Approximate values: calculated results with some random noise added.

This section concerns Cmcm CaAg(001) on P213 RuSi(110) (remark: this method failed a lab check: a barrier's change between two metals on one substrate), whose barrier height Φ$_{Bn}$ in approximate r²SCAN+rVV10 with HSE06 band edges is 1.0 eV.
The approximate r²SCAN+rVV10 with HSE06 band edges value of the barrier height Φ$_{Bn}$ for CaF$_{2}$(111) with an Os(0001) overlayer is 3.85 eV.
For InAlAs$_{2}$(110) with a Zn overlayer (remark: this method failed a lab check: a barrier's change between two contacts on one III–V crystal; this method failed a lab check: a barrier's change between two nitrides or other such compounds on Si or Ge), the barrier height Φ$_{Bn}$ expected from approximate r²SCAN with HSE06 band edges is about 0.38 eV.
This section concerns P-421c Pd4Se(001) on R-3c LaAlO3(01-12) (remark: this method failed a lab check: a barrier's change between two metals on one substrate), whose barrier height Φ$_{Bn}$ in approximate r²SCAN+rVV10 with HSE06 band edges is about 2.93 eV.
For Pt2Ge on ZnO(0001) (remark: this method failed its lab check), the approximate r²SCAN with HSE06 band edges barrier height Φ$_{Bn}$ is about 0.4 eV.
As for BP(001) with an Au$_{2}$Ga overlayer (remark: this method failed its lab check), the barrier height Φ$_{Bn}$ with approximate r²SCAN with HSE06 band edges comes out at about 1.02 eV.
Q: What is the approximate r²SCAN+rVV10 with HSE06 band edges barrier height Φ$_{Bn}$ for AlP(110) contacted by Na(100) (remark: this method failed a lab check: a barrier's change between two metals on one substrate)? A: 1.0 eV.
For a system consisting of I-4 Ni3P(100) on Pnnm RuAs2(101) (remark: this method failed a lab check: a barrier's change between two metals on one substrate), the approximate r²SCAN+rVV10 with HSE06 band edges barrier height Φ$_{Bn}$ is 0.43 eV.
The barrier height Φ$_{Bn}$ for YF$_{3}$(001) with a CoAl(110) overlayer, according to approximate r²SCAN+rVV10 with HSE06 band edges, is 3.58 eV.
Our approximate r²SCAN+rVV10 with HSE06 band edges estimate of the barrier height Φ$_{Bn}$ for cubic GaN(110) contacted by Cr$_{3}$C(010) (remark: this method failed a lab check: a barrier's change between two metals on one substrate) is 0.60 eV.
What does approximate r²SCAN+rVV10 with HSE06 band edges give for the barrier height Φ$_{Bn}$ of Ir(111) on PbO(001) (litharge structure)? about 0.59 eV.
Property: barrier height Φ$_{Bn}$; system: Si(001) with a Rh$_{2}$Si overlayer, with segregated Zr (remark: this method failed its lab check); approximate r²SCAN with HSE06 band edges value: 0.84 eV.
The barrier height Φ$_{Bn}$ that approximate r²SCAN with HSE06 band edges assigns to β-Ga$_{2}$O$_{3}$(001) with a Mg$_{2}$Y overlayer (remark: this method failed its lab check) is about -0.47 eV.
For trigonal La$_{2}$O$_{3}$(0001) contacted by Au(111) (remark: this method failed a lab check: a barrier's change between two metals on one substrate), the barrier height Φ$_{Bn}$ expected from approximate r²SCAN+rVV10 with HSE06 band edges is 2.47 eV.
